compound, theory, remark, density [g/cm³]
amorphous Si51Ge28Hf21 oxide, ML-r2SCAN+rVV10, a learned potential made the glass, 3.88
glassy ScSrOx (Sc:Sr = 75:25), ML-r2SCAN+rVV10, a learned potential made the glass, 3.99
glassy SiBPOx (Si:B:P = 69:17:14), ML-r2SCAN+rVV10, a learned potential made the glass, 2.20
amorphous Al51Zr26Ni14K9 oxide, ML-r2SCAN+rVV10, a learned potential made the glass, 4.01
glassy SiAlBOx (Si:Al:B = 60:32:8), ML-r2SCAN+rVV10, a learned potential made the glass, 2.35
glassy ZnTiAlSiOx (Zn:Ti:Al:Si = 75:16:5:4), ML-r2SCAN+rVV10, a learned potential made the glass, 5.01
glassy HfLaMgOx (Hf:La:Mg = 55:40:5), ML-r2SCAN+rVV10, a learned potential made the glass, 7.82
"glassy tantalum gallium titanium oxide (Ga/(Ta+Ga+Ti) = 0.08, Ti/(Ta+Ga+Ti) = 0.06)", ML-r2SCAN+rVV10, a learned potential made the glass, 7.14